| Formula | Space group | Case | Method | Remark | Result |
|---|---|---|---|---|---|
| amorphous Te55Sr45 oxynitride with 9% N | - | - | ML-r2SCAN+rVV10 | a learned potential made the glass | Young's modulus E 38.3 GPa |
| Rb2Ag2Zn | Immm | (121) surface | ML-DFT (r2SCAN) | - | surface energy σ 0.29 J/m^2 |
| Cu(111)–1L GeS interface | - | - | ML-r2SCAN+rVV10 | - | work of adhesion W_adh for rigid separation 1.14 J/m^2 |
| MgTi3B (magnesium titanium boride) | Pm-3m | B–Ti antisite pair, charge: 0 | ML-DFT (r2SCAN) | - | energy cost of swapping two nearby atoms 4.87 eV |
| Zn9Sc2O12 (zinc scandium oxide) | C2/m | (10-1) face | ML-DFT (r2SCAN) | - | surface energy σ 0.95 J/m^2 |
| Ba4NbP3O10 | P-4m2 | - | ML-r2SCAN+U | - | ΔEf -2.79 eV/atom |
| CrB-type NiB(010) on orthorhombic Si2N2O(110) | - | - | ML-r2SCAN+rVV10 | this method failed a lab check | work of separation 1.55 J/m^2 |
| ZnGa2O4(001) (spinel structure)–CuPd(110) interface | - | - | ML-r2SCAN+rVV10 | this method failed a lab check | work of separation 1.34 J/m^2 |